Surrogate-model predictions

Calculations on a complex of P substituting for S and Y at a Mo site in 2H-MoS2 in P63/mmc with estimated HSE06 yield a binding energy (positive if they attract) (Fermi level at the conduction band's bottom) of -0.95 eV.

With ML-HSE06, we obtain for the Se_O substitutional defect next to the Ba_Hf substitutional defect in monoclinic HfO2 in P21/c a binding energy with pair and constituents neutral of 2.68 eV.

Calculations on the W_Ga substitutional defect paired with the B_Ga substitutional defect at nearest-neighbour distance in alpha-GaN with ML-predicted HSE06 yield a binding energy (positive if they attract) (B_Ga(0) + W_Ga(+3) → B_Ga–W_Ga(+3)) of 0.31 eV.

Calculations on Fe on the Al site paired with a Al vacancy in the +2 charge state in Al2O3 (corundum) with surrogate r2SCAN yield a migration barrier of 2.8 eV.

Calculations on the nearest-neighbour configuration of Cl on the As sublattice and Si on the Ga sublattice in zinc-blende GaAs with estimated HSE06 (remark: shallow levels aren't counted) yield a +1/-1 level, VBM-referenced of 1.23 eV.

With ML-estimated HSE06, we obtain for the 1NN complex of the Pd_C substitutional defect with the C interstitial in 4H-SiC a neutral binding energy of 2.49 eV.

Calculations on interstitial manganese beside a Te_Ge substitution in diamond-cubic Ge in Fd-3m with estimated HSE06 (remark: shallow levels aren't counted) yield a E(+3/+2) − E_VBM of 0.1 eV.

With estimated HSE06, we obtain for the nearest-neighbour configuration of C occupying one P site and the In-on-Ga substitution in zinc-blende GaP a E_B (neutral) of 0.09 eV.

With ML-estimated HSE, we obtain for a native O interstitial neighboring vanadium in an interstitial position in β-Ga₂O₃ (remark: shallow levels aren't counted) a transition level below conduction band (+1/0) of 1.13 eV.

Calculations on interstitially diffusing Hf in charge state +4 in tetragonal ZrO2 with ML-estimated r2SCAN yield a kinetic barrier to long-range diffusion of 2.68 eV.

With ML-HSE06, we obtain for a single Sn atom replacing Al in the first coordination shell of a vacant La site in rhombohedral perovskite LaAlO3 (remark: shallow levels aren't counted) a (+1/0) level measured from the valence band maximum of 0.42 eV.

With ML-predicted HSE06, we obtain for the first-neighbour pair formed by an extra K atom between lattice sites and Zr on the Ca sublattice in CaF2 in Fm-3m a binding energy (attraction positive) for Zr_Ca(0) + K_i(+1) → Zr_Ca–K_i(+1) of 0.47 eV.

With ML-estimated HSE06, we obtain for a single W atom replacing Y next to a single Li interstitial in cubic Y2O3 in Ia-3 (remark: shallow levels aren't counted) an energy of the +4/+3 transition below the conduction band bottom of 3.59 eV.

With ML-predicted HSE06, we obtain for a complex of a B_Zr substitution and Ti replacing a Hf atom in HfZrO4 in Pc (an ordered alloy) a pair binding energy at total charge -3 of 0.11 eV.

With estimated HSE06, we obtain for Ge at a La site paired with a Cu atom at an interstitial site in hexagonal La2O3 an energy lowering upon pairing, Ge_La(+1) + Cu_i(+1) → Ge_La–Cu_i(+2) of 0.59 eV.

Calculations on Mg on Si's site next to interstitial vanadium (V, which isn't a vacancy) in β-Si3N4 in P63/m with estimated hybrid DFT (HSE06) (remark: shallow levels aren't counted) yield a (+/0) thermodynamic transition level above the valence band edge of 0.76 eV.

With estimated HSE06, we obtain for magnesium on the silicon site paired with selenium substituting for nitrogen in Si2N2O in Cmc21 (remark: shallow levels aren't counted) a transition level above valence band (0/-1) of 1.58 eV.

Calculations on one Lu atom in place of a host Al atom and Mo on the Al sublattice on neighbouring sites in wurtzite AlN with ML-estimated HSE06 (remark: shallow levels aren't counted) yield a position of the +1/0 level above the VBM of 3.32 eV.

With ML-estimated r2SCAN, we obtain for Sb on the Ti site paired with a Ti vacancy in hcp Ti a migration barrier of 0.72 eV.

Calculations on the 1NN complex of one Co atom in an interstitial position with one Ni atom in an interstitial position in diamond cubic Si in Fd-3m with estimated HSE06 yield a fixed-charge binding energy (q = +1) of 0.11 eV.

With ML-predicted HSE06, we obtain for Sc on C's site next to interstitial Ni in diamond a fixed-charge binding energy for Sc_C(-1) + Ni_i(+1) → Sc_C–Ni_i(0) of 2.56 eV.

With ML-estimated HSE06, we obtain for the nearest-neighbour configuration of the Ga_P substitutional defect and substitutional Mg on the In site in zinc-blende InP (remark: shallow levels aren't counted) a +3/+1 level, VBM-referenced of 0.39 eV.

With estimated HSE06, we obtain for niobium replacing a zinc atom next to the oxygen vacancy in InGaZnO4 in P2/m (an ordered alloy) (remark: shallow levels aren't counted) a transition level above valence band (+3/+2) of 2.15 eV.

Calculations on a nearest-neighbor pair of scandium substituting for boron and carbon at a nitrogen site in cubic BN with ML-HSE06 yield a neutral complex dissociation energy of -0.01 eV.

With ML-predicted r2SCAN, we obtain for Y_int in the +3 charge state in SnO2 (rutile) a kinetic barrier to long-range diffusion of 1.03 eV.

Calculations on the Al_Ti-Ba_Ti complex in rutile TiO2 in P42/mnm with estimated HSE06 yield an energy released by the reaction Al_Ti(-1) + Ba_Ti(-2) → Al_Ti–Ba_Ti(-3) of 0.15 eV.